{"compound": "titanium(0001) in contact with delafossite-type copper aluminum oxide (01−12)", "method": "ML-r2SCAN+rVV10", "remark": "this method failed a lab check", "separation work [J/m^2]": 2.98}
{"compound": "CuAlGaO4", "space_group": "Imma", "system": "(110) surface, from the bulk band edges", "method": "ML-HSE", "ionization potential (IP) [eV]": 6.93}
{"compound": "amorphous Si89La7Ta4 oxynitride with 19% N", "method": "an ML model of a learned potential", "dens. [g/cm3]": 2.94}
{"compound": "LaCu2 deposited on boron arsenide (110)", "method": "ML-r²SCAN", "interface energy E_int [J/m^2]": -0.75}
{"compound": "orthorhombic platinum silicide (101) contact to monoclinic Rb2PaF7(11-1)", "method": "ML-r2SCAN+rVV10 with HSE06 band edges", "remark": "this method failed a lab check", "Schottky barrier height for electrons [eV]": 0.97}
{"compound": "cubic Ca4P6N12S", "space_group": "#217", "method": "ML-r²SCAN", "remark": "without LO-TO splitting", "highest-frequency Γ mode without LO–TO splitting [cm⁻¹]": 1207}
{"compound": "bilayer SiOsSe4", "method": "ML-r2SCAN+rVV10", "remark": "this method failed a lab check", "work of adhesion (W_ad) [J/m^2]": 0.324}
{"compound": "Zn3Zr on top of alumina", "method": "ML-r²SCAN", "remark": "a learned potential made the glass", "rigid work of separation [J/m^2]": 1.20}
{"compound": "amorphous Zr88Ba12 oxide", "method": "ML-r²SCAN", "remark": "a learned potential made the glass", "zero-frequency dielectric constant": 21.9}
{"compound": "glassy Al–Si–Mg–O (16.7 at.% Al, 15.6 at.% Si, 5.7 at.% Mg and 62 at.% O)", "method": "ML-r²SCAN", "remark": "a learned potential made the glass", "ΔE_form [eV per atom]": -3.00}
{"compound": "ZnSnO3", "space_group": "R-3", "system": "Cl on O's site", "method": "ML-r2SCAN with HSE06 band edges", "remark": "further charges may be stable", "(+/0) charge transition level above the VBM [eV]": 3.34}
{"compound": "Pt3Ge2Te", "space_group": "Pnma", "system": "(101) surface", "method": "ML-r2SCAN+rVV10", "work function Φ [eV]": 4.84}
{"compound": "CaRu2Si2", "space_group": "I4/mmm", "system": "(001) surface", "method": "ML-r²SCAN", "work function Φ [eV]": 2.19}
{"compound": "LiAgV2O4F4", "space_group": "P2/c", "method": "ML-r²SCAN", "high-frequency dielectric constant": 4.35}
{"compound": "AlP0.125As0.875–Al0.0625In0.9375P heterointerface grown on GaSb(110)", "method": "ML-HSE06 + SOC", "remark": "this method failed a lab check", "valence band offset ΔE_v (positive if lower in In0.9375Al0.0625P) [eV]": 0.07}
{"compound": "zinc telluride–CdTe0.5Se0.5 heterointerface grown on InAs(001)", "method": "ML-HSE06 + SOC", "remark": "this method failed a lab check", "valence band offset ΔE_v (positive if lower in CdSe0.5Te0.5) [eV]": 0.21}
{"compound": "glassy MoNbBN (atomic ratio Mo:Nb:B:N = 58:6:29:7)", "method": "ML-r²SCAN", "remark": "a learned potential made the glass", "dens. [g/cm3]": 8.67}
{"compound": "PdSi on c-BN(110)", "method": "ML-r2SCAN with HSE06 band edges", "remark": "this method failed a lab check", "Schottky barrier height for electrons [eV]": 2.60}
{"compound": "amorphous Al62Sr22Hf16 oxide", "method": "ML-r2SCAN with HSE06's shift", "remark": "a learned potential made the glass; this method failed a lab check", "predicted optical gap E_opt from Tauc extrapolation [eV]": 5.69}
{"compound": "body-centered tetragonal In", "system": "dilute solid solution of copper", "method": "ML-r²SCAN", "solution enthalpy referenced to the pure solute element [eV]": 0.77}
{"compound": "orthorhombic AlMn2B4", "space_group": "#71", "method": "ML-GGA-PBEsol", "intrinsic resistivity at 300 K [μΩ-cm]": 22.8}
{"compound": "cubic Ga6Fe5Ru5", "space_group": "#198", "method": "ML-r²SCAN", "incompressibility [GPa]": 179}
{"compound": "AlPt on top of alumina, with 2 interfacial O atoms per nm²", "method": "ML-r²SCAN", "remark": "a learned potential made the glass; this method failed a lab check", "EWF [eV]": 4.54}
{"compound": "monoclinic K3LiU2Se6", "space_group": "#12", "method": "ML-r2SCAN+rVV10", "predicted bandgap energy [eV]": 0.50}
{"compound": "bismuth in titanium at 400 K", "method": "ML-r²SCAN", "grain-boundary segregation free energy ΔG_seg [eV]": -0.40}
{"compound": "tetragonal Mg4Pd5Ga", "space_group": "#123", "method": "ML-r2SCAN+rVV10", "rigidity modulus [GPa]": 35.7}
{"compound": "glassy CaSiSe (atomic ratio Ca:Si:Se = 77:9:14)", "method": "ML-r2SCAN with HSE06's shift", "remark": "a learned potential made the glass; this method failed a lab check", "predicted optical gap E_opt from Tauc extrapolation [eV]": 2.24}
{"compound": "lead(001) in contact with rhombohedral perovskite-type lanthanum aluminate (10−10)", "method": "ML-r2SCAN+rVV10", "remark": "this method failed a lab check", "separation work [J/m^2]": 0.44}
{"compound": "Ba4CoTaO8", "space_group": "Cmmm", "method": "ML-r2SCAN+U", "m_h [m₀]": 3.24}
{"compound": "monoclinic Rb5NaBr6", "space_group": "#12", "method": "ML-r2SCAN+rVV10", "electron effective mass [m₀]": 0.37}
{"compound": "triclinic SbBSeS3", "space_group": "#1", "method": "ML-r2SCAN+rVV10", "m_h [m₀]": 1.08}
{"compound": "CsV5O8", "space_group": "Cm", "method": "ML-r²SCAN", "enthalpy of formation [eV per atom]": -2.56}